Machine-learning estimates, not calculations

Compound & Method & Remark & Work of separation [J/m²] \\
\hline
tetragonal MnIr (101)/bcc Ta (111) junction & estimated r2SCAN+rVV10 & - & 4.4 \\
C15 YNi$_2$ (110)/cubic ZrB$_{12}$ (100) junction & estimated r2SCAN+rVV10 & - & 4.1 \\
P-4m2 AlGaAs2(001) [zincblende (100)] on Fd-3m Si(110) & estimated r2SCAN+rVV10 & - & 1.7 \\
orthorhombic CaAg (010)/hexagonal BeO (0001)A junction & estimated r2SCAN+rVV10 & this method failed a lab check: work of separation & 1.4 \\
rhombohedral LaAlO$_3$ (10$\bar{1}$4)/zinc-blende ZnTe (110) junction & estimated r2SCAN+rVV10 & - & 0.8 \\
rhombohedral Sb$_2$Te$_2$Se (0001)/tetragonal Sm$_2$O$_2$Te (102) junction & estimated r2SCAN+rVV10 & - & 0.4 \\
trigonal ZrTe$_2$ (0001)/cubic Ge (111) junction & estimated r2SCAN+rVV10 & this method failed a lab check: work of separation & 0.9 \\
hexagonal Re (0001)/A15 Nb$_3$Au (111) junction & estimated r2SCAN+rVV10 & - & 4.5 \\
hexagonal GaN (11$\bar{2}$0)/Ruddlesden-Popper Ca$_3$Ti$_2$O$_7$ (100) junction & estimated r2SCAN+rVV10 & - & 2.3 \\
tetragonal CoPt (100)/α-V$_3$S (110) junction & estimated r2SCAN+rVV10 & - & 3.9 \\
hexagonal WC (11$\bar{2}$0)/rhombohedral As (0001) junction & estimated r2SCAN+rVV10 & - & 1.8 \\
B2 TiRe (100)/tetragonal Nb$_3$B$_2$ (100) junction & estimated r2SCAN+rVV10 & - & 5.8 \\
Cmcm NbB(001) on Pm-3m FeRh(100) & estimated r2SCAN+rVV10 & - & 5.3 \\
cubic TiIr$_3$ (100)/rhombohedral Pd$_{20}$Te$_7$ (01$\bar{1}$2) junction & estimated r2SCAN+rVV10 & - & 4.1 \\
orthorhombic BiTi$_8$O$_7$ (010)/monoclinic HfTe$_3$ (001) junction & estimated r2SCAN+rVV10 & - & 1.3 \\
half-Heusler YNiSb (100)/tetragonal Sr$_2$TiO$_4$ (001) junction & estimated r2SCAN+rVV10 & - & 1 \\